Estimates, from a fitted model

Columns: ML-estimated E_g [electronvolts]; ML-estimated Young's modulus [GPa]; ML-estimated mean atomic volume [Å³ per atom]
lithium ytterbium sulfide (R-3m) is 2.7 83 19.6
Cu3PS0.99Te3.01 is 0.9 63 23
Y1.37In0.63O3 is 4.4 171 14.3
Na7Mg2O6 is 3.8 78 13.8
EuCd3P3 (P63/mmc) is 1.2 80 23
DyF1.2Cl1.8 is 6.7 68 18.8
Cs4HgS2Se2HO0.5 is 2.0 18.5 34
In1.4Ga0.6CuSe3.5 is 1.3 55 25
CeSc(FeO3)2 is 1.5 193 11.5
ScTl0.9K0.1Te2 is 0.66 50 31
Pt0.98Ni0.02S is 1.0 95 18.2
Zn2O is 1.7 67 14.0
Sn0.04SePb0.96 is 0.16 67 29
NiF2B6 is 2.0 186 8.6
KAs2Se6F is 1.9 25.0 26
Cs2NaGdI6 is 3.4 16.6 46
Ni0.4Zn0.6O is 3.3 187 9.7
SnBrF is 3.5 24.3 24
Al4AgAsSe8 is 2.0 46.2 25
RbY0.6Er0.4S2 is 3.9 72 27
GaN0.97As0.03 (P63mc) is 3.0 273 11.7
AgBr0.97F0.03 is 2.6 23.6 24
Sc0.36In5.64Se7 is 0.9 46.1 26
CsPr2Ag2.4Cu0.6Te5 (Cmcm) is 1.2 42.8 32